A fitted model's guesses for possibly hypothetical materials:

ML-r²SCAN predicts that crystalline SbBe on amorphous Al2O3 with 7 O/nm² between them (remark: a learned potential made the glass; this method failed a lab check) has an effective work function (EWF) of 4.5 eV. ML-r²SCAN gives BaAl3Zn2In3 (P6/mmm) an estimated band gap of 0.0 eV. ML-LDA gives a neutral vacant N site (Va_N) in N9 Sn6 Ti5 (R-3m) (nitrogen chemical potential at its upper limit) a defect formation energy of 1.5 eV. ML-r2SCAN+rVV10 predicts that Fm-3m SrO(100) on P4/mmm FeNi(001) (remark: this method failed a lab check) has an ideal work of separation (W_sep) of 1.3 J m⁻². ML-r2SCAN and r2SCAN+rVV10 gives H2 Mg1 O2 (P-3m1) an electronic contribution to the dielectric constant of 2.5. ML-r2SCAN+rVV10 with HSE06 band edges predicts that a niobium(110) coating on sinoite-type disilicon dinitride oxide (110) has a Schottky barrier height for electrons of 3.6 eV. ML-r²SCAN predicts that amorphous Zr48Bi27Ti25 oxide (remark: a learned potential made the glass) has a static relative permittivity of 26. ML-r2SCAN+rVV10 with HSE06 band edges predicts that Pb(111) on ZnF2(110) (rutile structure) has a Schottky barrier height for electrons of 0.6 eV. ML-HSE06 with spin–orbit coupling gives the ZnxMg1−xS (x = 0.1875)/Zn0.6875Mg0.3125S0.875Se0.125 heterojunction grown on GaAs(001) (remark: this method failed a lab check) a valence band step from the second layer to the first layer of -0.7 eV. ML-r2SCAN+rVV10 with HSE06 band edges gives rhombohedral copper gallium oxide (01-12) grown on TiSi2-type RuAl2(111) a valence band step from the substrate to the film of -2.1 eV. ML-r2SCAN+rVV10 gives the Cr1 Nb1 Se4 (11-21) surface (P-6m2) a work function of 5.4 eV. ML-r2SCAN+U gives a neutral vacant Sr site (Va_Sr) in Nb1 O6 Sr1 U1 (P-31c) (strontium chemical potential at its upper limit) a defect formation energy of 7.8 eV. ML-r²SCAN gives a neutral vacant Y site (Va_Y) in Ni2 Pt1 Y2 (C2/m) (yttrium chemical potential at its upper limit) a defect formation energy of 3.4 eV. ML-r2SCAN+rVV10 predicts that Na2Pb(SeO3)2 (R-3m) has a shear elastic modulus of 22 GPa. ML-r2SCAN with HSE06 band edges predicts that N on Ga's site in GaAlN2 (I-42d) (in the growth that favours it most) (remark: further charges may be stable) has a formation energy with the Fermi level at midgap of 8.6 eV. ML-r²SCAN gives Hf3Pb2C2 (P-3m1) a ρ(300 K) of 16 micro-ohm cm.